Estimates from a network trained on simulations for known or invented materials (not simulated directly)

Formula, Space group, Theory, Predicted bandgap volume deformation potential αV [eV]
tetragonal BaSrCr2Ni2F16, I4/mmm, ML-r2SCAN, 0.22
phoenicochroite (dilead chromate oxide), -, ML-r2SCAN, 4.36
monoclinic barium tantalum silver fluoride (Ba3TaAgF14), P2/c, ML-r2SCAN, 0.07
monoclinic Cs3Ir(CN)6, P21/c, ML-r2SCAN, -0.64
monoclinic potassium gallium arsenide (K2Ga2As3), P21/c, ML-r2SCAN+rVV10, -2.43
NaBe7Nb3B14O36, Pm, ML-r2SCAN, -1.29
Ag2MnWS4, I-42m, ML-r2SCAN, 0.30
orthorhombic vanadium manganese gallium oxide (V2MnGaO5), Fmmm, ML-r2SCAN+U, 0.18
rhombohedral strontium titanium tantalum oxide (Sr7Ti2Ta4O21), R-3m, ML-r2SCAN, -1.54
rhombohedral Zn2Sb3H28S8N21, R-3m, ML-r2SCAN+rVV10, 0.65
BaCuF5, Immm, ML-r2SCAN, 1.37
triclinic TlIn3Sn3Se3S11, P-1, ML-r2SCAN+rVV10, 1.33